Values estimated by a neural network for possibly hypothetical materials.

## Ge2S3 [Pnma], S diffusion via vacancies, ion charge: -2, path: the easiest
ML-r2SCAN+rVV10 on a learned potential's paths results
diffusion energy barrier: 0.77 eV

## amorphous 85.7HfO2-14.3B2O3 (mol%)
ML-r2SCAN+rVV10 results
remark: a learned potential made the glass
energy of formation ΔEf: -3.47 eV atom⁻¹

## ErPt3/Ge(100)
ML-r2SCAN meta-GGA results
interfacial energy γ: 0.22 J m-2

## La2MnKAs2O2 [P-4m2], neutral La vacancy, La-rich
ML-r2SCAN meta-GGA results
formation enthalpy: 8.03 eV

## Rb2KGdI6 [C2]
ML-r2SCAN+rVV10 results
estimated bandgap: 2.76 eV

## YIn5P6 [C2/m]
ML-r2SCAN meta-GGA results
isotopically pure average lattice thermal conductivity at 300 K (r2SCAN, BTE): 2.83 W m⁻¹ K⁻¹

## NiSi2(110) contact to monolayer MoS2
ML-r2SCAN+rVV10 results
unrelaxed work of adhesion: 0.37 J m-2

## PtSb/BeTe(110)
ML-r2SCAN with HSE06 band edges results
remark: this method failed a lab check
Schottky barrier height for electrons: 1.91 eV

## (110)-oriented LiMg6InO8 surface [Fm-3m]
ML-r2SCAN meta-GGA results
ionization potential: 5.09 eV

## Ba2CdS5 [Pnma]
ML-r2SCAN and r2SCAN+rVV10 results
static εr: 10.9

## K3AlAs2 [P-1], Al on As's site
ML-r2SCAN+rVV10 with HSE06 band edges results
remark: further charges may be stable
E(-/0) - E_VBM: 0.68 eV

## amorphous 36.8Ta2O5-40WO3-17.6Al2O3-5.6B2O3 (mol%)
ML-r2SCAN+rVV10 results
remark: a learned potential made the glass
energy of formation ΔEf: -2.77 eV atom⁻¹

## AcCl3 [P63/m], Te replacing Cl (Te_Cl)
ML-HSE06 hybrid DFT results
remark: further charges may be stable
E(0/+) - E_VBM: 2.35 eV

## KNaAuSb [Amm2]
ML-r2SCAN meta-GGA results
high-frequency dielectric constant: 9.3

## MoSi2(110) contact to monolayer MoSSe (Se side down)
ML-r2SCAN+rVV10 results
unrelaxed work of adhesion: 0.77 J m-2

## crystalline IrRu on amorphous Al2O3
ML-r2SCAN meta-GGA results
remark: a learned potential made the glass; this method failed a lab check
WF_eff: 5.07 eV